Q: What does ML-r2SCAN+rVV10 give for a-Ta₀.₅₂Ge₀.₂₆B₀.₂₂O₂.₁₅ (remark: a learned potential made the glass)?
A: The material density is 5.6 g/cc.

Q: What does ML-r2SCAN give for N₁₀OZr₁₀ in P3m1?
A: The bulk modulus is 236 GPa.

Q: What does ML-r2SCAN+rVV10 with HSE06 band edges give for the Ti₂CCl₂–1L WSSe (S side down) interface (remark: this method failed a lab check)?
A: The Schottky barrier height for electrons is 0.7 eV.

Task: estimate the ML-r2SCAN+rVV10 result for In₂O₃ (110)/TeO₃ (101̄1) (remark: this method failed a lab check).
Answer: interfacial work of separation 2.2 J m-2

Task: estimate the ML-r2SCAN result for Dy₂C₂H₃Cl₅ in P1̄ (remark: 4f levels left out).
Answer: predicted VBM–CBM gap 4.1 eV

Q: What does ML-r2SCAN+rVV10 give for Ge₂Li₂Mg₃Te₆(0001) in R3̄m?
A: The IP is 3.9 eV.

Task: estimate the ML-r2SCAN result for a dilute Si solute in Mn in P4132.
Answer: solution energy relative to the elemental solute -0.8 eV

Task: estimate the ML-HSE06 result for BO₉Ta₃ in C2/c.
Answer: optical dielectric constant 4.1

Task: estimate the ML-r2SCAN result for C₂GeS₃Sc₆ in C2/m.
Answer: unscreened plasma frequency 2.3 eV

Task: estimate the ML-r2SCAN result for K2Ba2Pt in P-3m1.
Answer: electrical resistivity at 300 K 20 μΩ cm

Q: What does ML-r2SCAN+rVV10 with HSE06 band edges give for Fm-3m Al(100) on P21/m In6S7(001) (remark: this method failed a lab check)?
A: The Schottky barrier height for electrons is 0.1 eV.

Q: What does ML-r2SCAN give for IrO₁₂PuRb₈Ti₂ in P1̄?
A: The effective mass of electrons is 26 m0.

Task: estimate the ML-HSE06 result for Ba₈Br₄NP₃ in C2.
Answer: optical dielectric constant 5.1

Task: estimate the ML-r2SCAN with HSE06 band edges result for the ScNiGa₂/AlN (0001̄) contact (remark: this method failed a lab check).
Answer: Schottky barrier height for electrons 2.0 eV

Task: estimate the ML-r2SCAN+rVV10 result for a-Ta₀.₉₁Zr₀.₀₉O₂.₄₅₅ (remark: a learned potential made the glass).
Answer: E-modulus 95 GPa

Task: estimate the ML-r2SCAN result for HfIr₅Y₄ in P4/mmm (remark: without LO-TO splitting).
Answer: highest phonon wavenumber at q = 0 (without LO–TO splitting) 212 cm⁻¹

Q: What does ML-r2SCAN give for CaCr₆Ir₅ in Immm?
A: The unscreened plasma frequency is 3.0 eV.

Task: estimate the ML-r2SCAN+rVV10 result for ordered YSb₀.₅P₀.₅ in R3̄m.
Answer: shear modulus μ 49 GPa

Q: What does ML-r2SCAN+rVV10 give for a-Ge₀.₀₈As₀.₀₃S₀.₈₉ (remark: a learned potential made the glass)?
A: The E-modulus is 11 GPa.

Q: What does ML-r2SCAN with HSE06 band edges give for a N-on-O substitution in HfO₄Sn in Cmmm (remark: further charges may be stable)?
A: The (0/−) level relative to the valence band maximum is 2.3 eV.

Q: What does ML-r2SCAN give for the Nb₃Ir/a-SiO₂ interface (remark: a learned potential made the glass)?
A: The W_sep (unrelaxed) is 2.0 J m-2.

Task: estimate the ML-r2SCAN result for Y3InO6 in R-3 (at 300 K).
Answer: isotopically pure κph 12 W/m·K

Q: What does ML-r2SCAN give for ZnAl2GeN4 in Pmn21?
A: The static dielectric constant is 9.

Q: What does ML-r2SCAN+rVV10 give for AgCs₃K₂Sb₂ in R3̄m?
A: The effective mass of electrons is 0.27 m0.

Task: estimate the ML-r2SCAN+rVV10 result for a-Ta₀.₆₄Ti₀.₂Si₀.₁₂Ga₀.₀₄O₂.₃ (remark: a learned potential made the glass).
Answer: E-modulus 90 GPa

Task: estimate the ML-r2SCAN, quasi-harmonic to first order result for Nd3PS3 in R3c.
Answer: mean linear thermal expansion coefficient at 300 K from r2SCAN 14 10⁻⁶/K

Task: estimate the ML-r2SCAN result for Na₃PaPu₂S₆ in C2/m.
Answer: shear modulus μ 29 GPa

Q: What does ML-r2SCAN give for Ca₃Ga₃PtSi₂ in P6̄2m?
A: The shear modulus μ is 53 GPa.

Q: What does ML-r2SCAN give for Tl3YO6 in R-3?
A: The predicted VBM–CBM gap is 0.7 eV.

Q: What does ML-r2SCAN give for GeO₄Ti(001) in P2₁2₁2 (from the bulk band edges)?
A: The IP is 7.8 eV.

Task: estimate the ML-r2SCAN result for C₂NTc₂Ti₂(011̄2) in P3̄m1.
Answer: work function Φ 3.9 eV

Task: estimate the ML-r2SCAN+U result for MnGeO2 in P21.
Answer: bulk modulus 53 GPa